# Approximate values from a learned model

YFe3RhAs12 in P-1 by ML-r2SCAN with spin–orbit coupling -> spin-splitting energy ΔE (CB) 0 meV